Surrogate-model predictions

compound; space group; system; theory; remark; result
zircon (ZrSiO4); -; 1NN complex of one Be atom in place of a host Si atom with one Ni atom in an interstitial position; ML-predicted HSE06; shallow levels aren't counted; +1/0 ionization level above the VBM 1.6 eV
sinoite (Si2N2O); -; complex formed by the Li interstitial and the vanadium interstitial; surrogate hybrid DFT (HSE06); -; E_bind for (Li_{i}–vanadium_{i})^•••• from Li_{i}^• + vanadium_{i}^••• (energy cost of separating the pair) -1.59 eV
α-quartz SiO2; -; one Sr atom in place of a host Si atom next to the N interstitial; ML-HSE06; -; binding energy at E_F = the valence band's top 1.02 eV
o-HfO2; Pca21; interstitial H adjacent to W at a site normally held by Hf; surrogate HSE06; -; binding energy associated with W_Hf(+2) + H_i(+1) → W_Hf–H_i(+3) -0.07 eV
anatase TiO2; -; Y replacing a Ti atom beside substitutional Si on the O sublattice; surrogate HSE06; -; defect-pair binding energy for Si_O(0) + Y_Ti(-1) → Si_O–Y_Ti(-1) 0.09 eV
bixbyite Y2O3; -; first-neighbour pair formed by the Sn-on-Y substitution and an extra O atom between lattice sites; surrogate HSE06; shallow levels aren't counted; E(+2/+1) − E_VBM 0.58 eV
CaF2; Fm-3m; Pt(i) in charge state 0, fluorite-type; surrogate HSE06; -; migration barrier 1.06 eV
InGaZnO4; P2/m; Ta_Zn-Ti_Ga complex, an ordered alloy; ML-HSE06; -; binding energy (positive if they attract) (Ta_Zn(+3) + Ti_Ga(+1) → Ta_Zn–Ti_Ga(+4)) -0.72 eV
4H-SiC; P63mc; S at a C site beside substitutional Na on the C sublattice; ML-predicted HSE06; -; association energy for Na_C(+1) + S_C(+2) → Na_C–S_C(+3) -0.04 eV
hexagonal GaN; -; nearest-neighbor pair of substitutional Sr on the Ga sublattice and P in place of one N atom; ML-HSE06; shallow levels aren't counted; +1/0 level relative to the VBM 0.79 eV
bixbyite In2O3; Ia-3; C_O substitutional defect next to Fe at an interstitial site; surrogate HSE06; -; complex binding energy for total charge +2 0.74 eV
zinc-blende GaAs; -; one Re atom in place of a host Ga atom immediately neighbouring the Ga monovacancy; ML-HSE06; shallow levels aren't counted; ε(-1/-2) referenced to the valence band edge 1.03 eV
h-boron nitride; -; Zn substitutional on B paired with vanadium at an interstitial site; ML-estimated HSE06 hybrid DFT; -; binding energy for (Zn_B-vanadiumᵢ)⁰ formed from Zn_B⁻ + vanadiumᵢ⁺ (energy released on pairing) 2.02 eV
silicon; -; Al_i carrying total charge 0; surrogate r2SCAN; -; diffusion barrier 1.34 eV
MgO; Fm-3m; C_O-Ca_Mg complex; surrogate HSE06; shallow levels aren't counted; transition level above valence band (0/-1) 3.45 eV
theta-Al2O3; C2/m; P on O's site next to Ti on Al's site; ML-estimated HSE06; shallow levels aren't counted; energy of the +1/0 transition above the valence band top 2.16 eV